Estimates, from a fitted model

Columns: ML-estimated optical dielectric constant; ML-estimated volume per atom [Å³]; ML-estimated bulk modulus K [GPa]; ML-estimated linear thermal expansion coefficient [10⁻⁶ K⁻¹]; ML-estimated bandgap [electron volts]
Fe4InBa2As5 is 13.2, 22.0, 61, 14.2, 0.15
Fe3In2Rb3F15 is 2.07, 15.52, 53, 18.8, 3.84
FeVK2O5 is 3.49, 15.44, 47.0, 16.3, 2.04
In2Zr3S9 is 6.9, 22.8, 42.1, 9.8, 1.79
AlGe is 20.8, 20.3, 69, 11.4, 0.75
Ba2GeO4 is 3.43, 17.03, 74, 14.2, 5.10
NCl3 (Pnma) is 3.40, 25.2, 6.8, 37.2, 3.89
Re3BiO12 is 4.26, 15.56, 37.7, 14.8, 3.00